Throughout this document, values are a machine-learned model's estimates of what the named functional would produce, not calculations or measurements. Some random noise has been added.

Method: surrogate r²SCAN; property: segregation energy per dopant atom; structure: a single N atom replacing Si placed at the Ga (α-gallium)-on-Si(111) interface (remark: an idealized interface); value: about -1.5 eV.
For reference, the surrogate r²SCAN interface segregation energy (lowest-energy interface site minus semiconductor bulk site) for N occupying one Ge site where HfSi$_2$ meets Ge(110) (remark: an idealized interface) is about -2.63 eV.
Modelling Cl at an interstitial site located at the Si(110)/FeCo$_2$Si boundary (remark: an idealized interface) with surrogate r²SCAN, one finds that the interfacial segregation energy is -3.75 eV.
In this work, the segregation energy per atom (most stable interface position minus a position inside the semiconductor) for one Ti atom in an interstitial position at the interface between Nb$_3$Ge (A15) and Si(111) (remark: an idealized interface) at the surrogate r²SCAN level is about -3.0 eV.
The table lists the surrogate r²SCAN interface segregation energy (lowest-energy interface site minus semiconductor bulk site) for Zn on the Si sublattice at the amorphous Sn$_{0.6}$Zn$_{0.4}$O$_{1.6}$/Si(001) interface (remark: an idealized interface; a learned potential made the glass) as -2.15 eV.
The interfacial segregation energy obtained with surrogate r²SCAN for an extra Zr atom between lattice sites at the buried interface of Ta$_3$Sn-covered Si(110) (remark: an idealized interface) is -2.8 eV.
For interstitial Cr located at the Si(110)/CaSi (CrB type) boundary (remark: an idealized interface), the surrogate r²SCAN bulk-to-interface transfer energy (dopant energy at the best interface site minus that in the semiconductor) is about -0.54 eV.
Method: surrogate r²SCAN; property: segregation energy (dopant energy at the best interface site minus that inside the semiconductor); structure: the Al-on-Si substitution placed at the Pt$_3$Pb-on-Si(001) interface (remark: an idealized interface); value: -1.91 eV.
Our surrogate r²SCAN estimate of the solute segregation energy (energy with the dopant at its preferred interface site less that with it in the semiconductor) for an extra Mo atom between lattice sites at the Si(001) face beneath a layer of TiNi$_2$Ga (relaxed from COD 1522461) (remark: an idealized interface) is -2.1 eV.
In the surrogate r²SCAN description of a single F interstitial at the boundary between Si(001) and a film of Ta$_2$B (relaxed from COD 1511330) (remark: an idealized interface), the dopant segregation energy (positive if the dopant prefers the semiconductor interior to every interface site) is -1.2 eV.
System: PdGe on Si(111) with interstitial Ti at the interface (remark: an idealized interface); functional: surrogate r²SCAN; segregation energy (final minus initial energy as the dopant leaves the semiconductor interior for the best interface site): -1.8 eV.
The table lists the surrogate r²SCAN minimum segregation energy (interface minus semiconductor interior, at the most favourable site) for C on the Si sublattice at the boundary between Si(110) and a film of Gd$_3$Si$_5$ (AlB2 type with ordered vacancies) (remark: an idealized interface) as -1.6 eV.
